Learned estimates of DFT results for real and hypothetical materials (not first-principles results).

[ML-r2SCAN meta-GGA] RbV5Zn5Se4S9 (Pnma), (011) surface, from the bulk band edges: ionisation energy = 4.8 eV
[ML-HSE06 hybrid DFT] C6H14AgClN2O4 (P21/m), (210) surface, from the bulk band edges: ionisation energy = 6.5 eV
[ML-HSE06 hybrid DFT] orthorhombic Y-Nb-Pd-Sn compound YNbPd2Sn2 (Pmn21, no. 31), (010) face, from the bulk band edges: ionisation energy = 4.1 eV
[ML-HSE06 hybrid DFT] rhombohedral Ba2VCr2O8 (R-3c, no. 167), (11-26) face, from the bulk band edges: ionisation energy = 5.7 eV